# Neural-network predictions for known or invented materials (not calculations)

With ML-r2SCAN meta-GGA, we obtain for a neutral ruthenium monovacancy in RuO [P2₁3] (ruthenium chemical potential at its upper limit) an energy of formation of -0.12 eV. Calculations on Hf₄CoGa [F4̄3m] with ML-r2SCAN meta-GGA yield a room-temperature resistivity of 199 μΩ·cm. Calculations on a neutral calcium monovacancy in Ca₉Hf₆Tc₃Ge₁₃ [C2/m] (calcium chemical potential at its upper limit) with ML-r2SCAN meta-GGA yield an energy of formation of 2.30 eV. Calculations on hexagonal lanthanum (0001) on a tetragonal silver indium sulfide (110) substrate with ML-r2SCAN+rVV10 with HSE06 band edges (remark: this method failed a lab check) yield an Ec − EF at the interface of -0.17 eV.